Estimates, from a fitted model

For each compound: ML-estimated fundamental band gap [eV]; ML-estimated melting point [kelvins]
Ce0.97Gd0.03O2: 3.2, 2850
Cs2SeI6: 1.3, 714
Tl2SeBr6: 2.0, 677
RbCeCdTe3: 1.8, 1240
CrTi0.97Zr0.03SbO6: 2.3, 1892
Pm-3m KEuH3: 2.0, 935
CuTi1.64Sn0.36S4: 0.35, 1332
HgCl1.96F0.04: 4.3, 550
Y0.47Ho0.53VS4: 1.5, 1455
Sr2GdGaSe5: 2.3, 1440
C2/m Nb2PdS6: 0.8, 1440
C2/c RbInTe2: 2.0, 979
P2_1/m Pb2Rh2Te2O11: 2.0, 1334
Sr0.94Ca0.06GeS3: 3.0, 1187
NaCdP: 1.1, 1144
Cs2Te0.89In0.14I5.86: 1.5, 805
Sc0.12In1.88BP3O12: 5.4, 1443
lithium strontium germanate (Li2SrGeO4): 5.7, 1730
La1.9Bi0.1CuSbS5: 1.6, 1335
HgInGaSe4: 1.7, 1131
Cd4V2O3: 0.54, 1395
MoH6Cl2O5: 3.5, 405
HfTaN3: 1.7, 2453
Sr7.967Mg0.04Ge2.043La7.949Se24: 2.0, 1533
Yb2CSe2S2: 1.8, 1319
CaOsO3: 0.22, 1909
AgBiZnSe3: 0.9, 1001
AlTlGeO4: 4.4, 1342
Sr7.9269Sn0.0801Ge2.043Ga7.949Te24: 0.9, 1082
P4/mmm Na2ScCuO4: 1.5, 1451
K8ZrS6: 2.9, 1215
F-43m TbNAg: 1.2, 1750